an ML model of a dielectric-dependent hybrid+SOC gives the PbTi₀.₅Sn₀.₅O₃/Ag₀.₅K₀.₅NbO₃ interface, coherently strained to (001)-oriented Ba₀.₅Sr₀.₅TiO₃ (remark: this method failed a lab check) a conduction band discontinuity ΔE_c (positive if higher in K₀.₅Ag₀.₅NbO₃) of -0.91 eV.

ML-r2SCAN+rVV10 with HSE06 band edges gives the orthorhombic Pt₂Ge₃(100)/cubic CdF₂(110) interface, coincidence cell 3 (remark: this method failed a lab check) an n-SBH of 0.62 eV.

ML-r2SCAN+rVV10 predicts that the NiTe₂–single-layer GaSe interface has a work per unit area to rigidly separate the interface of 0.26 J m-2.

an ML model of a dielectric-dependent hybrid+SOC predicts that PbZr0.25Ti0.75O3/SrSn0.75Ti0.25O3 on SrHf0.75Ti0.25O3(001) (remark: this method failed a lab check) has a valence band discontinuity ΔE_v (positive if higher in PbZr₀.₂₅Ti₀.₇₅O₃) of 1.38 eV.

ML-r2SCAN+rVV10 predicts that RbAg2BrF2 (P21/m) has a conduction-band effective mass of 0.51 m_e.

ML-r²SCAN predicts that GaIn on amorphous Al2O3 (remark: a learned potential made the glass; this method failed a lab check) has an effective work function of 3.94 eV.

ML-r²SCAN gives HfSr₆O₈ (Fm3̄m) a direction-averaged coefficient of linear thermal expansion (CLTE) at 300 K of 10.7 ppm/°C.

ML-r²SCAN predicts that Ag in dilute solid solution in Pt has an impurity solution energy relative to its pure element of 0.06 eV.

ML-r2SCAN+D4 gives a LaPI(001) slab (C2/m) a surface energy σ of 0.09 J m-2.

ML-RPBE gives a Cr₃Ti₂Zr₁₀Te₈S₁₂(100) slab (P4̄2m) a RPBE adsorption energy of O of -1.51 eV.

ML-r2SCAN+rVV10 gives bilayer SiTe₂S₆ (remark: this method failed a lab check) a work of separation W_sep of 0.268 J m-2.

ML-r2SCAN+U predicts that TeWO6 (P1) (remark: without LO-TO splitting) has a highest Γ-point phonon frequency of 980 cm^-1.

ML-r2SCAN+rVV10 gives amorphous Ta₀.₈₂Ti₀.₁₂Y₀.₀₆Ox (remark: a learned potential made the glass) a density (d) of 7.11 g cm⁻³.

an ML model of a dielectric-dependent hybrid+SOC gives PbZrO3/KTaO3 on KTaO3(001) (remark: this method failed a lab check) a conduction band discontinuity ΔE_c (positive if higher in KTaO₃) of -0.34 eV.

an ML model of a dielectric-dependent hybrid+SOC predicts that the SrSn₀.₅Hf₀.₅O₃/PbTiO₃ interface, coherently strained to (001)-oriented GdScO₃ (remark: this method failed a lab check) has a conduction band discontinuity ΔE_c (positive if higher in PbTiO₃) of -2.73 eV.

ML-r²SCAN gives ReTm₃ (Pnma) an electrical resistivity at 300 K of 119 μΩ·cm.

ML-r2SCAN+rVV10 gives the β-Mn-type Mo₃Al₂C(110)/orthorhombic Sr₃GeO(100) interface (remark: this method failed a lab check) a W_sep of 1.72 J m-2.

ML-r²SCAN gives CdBa₂B₆O₁₂ (R3̄) an ε_s of 7.7.

ML-r²SCAN predicts that amorphous silicon tungsten oxynitride (Si₀.₈₆W₀.₁₄O₁.₁₈₄N₀.₆₃₇) (remark: a learned potential made the glass) has a static dielectric constant of 6.47.

ML-r2SCAN+U predicts that Co₂Cr₃Zn₂P₂O₁₅ (P2₁/m) (300 K) has a κ_lat without phonon-isotope scattering of 5.5 W/m-K.

ML-optB86b-vdW predicts that TmMo7Se19 (Pm) has a formation energy from the elements of -0.63 eV atom⁻¹.

ML-r2SCAN+rVV10 gives SnK₂Cl₆ (I4̄m2) a conduction-band effective mass of 0.66 m_e.

ML-r2SCAN+rVV10 gives amorphous Se₀.₅₇Ta₀.₄Te₀.₀₃ (remark: a learned potential made the glass) a Young's modulus of 56 GPa.

ML-r²SCAN predicts that Rh and Si on each other's sites in Sc3RhSi3 (Pnma) (charge: 0) has a defect formation energy E_form of a closely spaced antisite pair of 1.60 eV.